Surrogate-model predictions (not calculations):

ML-DFT (r2SCAN) gives HoCu4Ag (#216) a product of electrical resistivity ρ and carrier mean free path λ of 14.5 ×10⁻¹⁶ Ω m².
ML-DFT (r2SCAN) gives VInFe2 (P4/mmm) an elastic modulus c12 of 83 GPa.
ML-DFT (r2SCAN) gives TiV2Ge14RhAu (#216) an atomic volume of 18.3 Å3/atom.
ML-DFT (r2SCAN) gives Nb6MoIr (Pm-3) (remark: probably metallic, and in good metals electrons carry most of the heat) an amorphous limit of the lattice thermal conductivity of 0.96 W m⁻¹ K⁻¹.
ML-DFT (r2SCAN) gives Mg2PdCu (P21/m) an unscreened free-carrier plasma energy ħω_p of 6.84 eV.
ML-DFT (r2SCAN) gives Nd2RhZn6 (P42/mnm) a √⟨v_F²⟩ of 4.07 ×10⁵ m/s.
ML-DFT (r2SCAN) gives CaNiSb2 (#129) a ρλ figure of merit along the worst transport axis of 66 ×10⁻¹⁶ Ω m².
ML-DFT (PBEsol) gives La2Sc2AlC3 (#194) a Young's modulus of 117 GPa.
ML-DFT (r2SCAN) predicts that Ta4IrNi (P4/mcc) has a real part of the dielectric function at 633 nm of -0.1.
ML-r2SCAN+U predicts that Sr2La4Ti4Si2SeO21 (#113) (at 300 kelvin) has a 4ph percentage of the scattering rate of heat-carrying modes of 14.4.
ML-DFT (r2SCAN) predicts that TmAgTe2 (#109) has a mn* parallel to the (001) plane of 0.36 m0.
ML-r2SCAN+rVV10 shifted to the HSE06 gap predicts that BaZnSnSe4 (#43) has a long-wavelength birefringence of 0.169.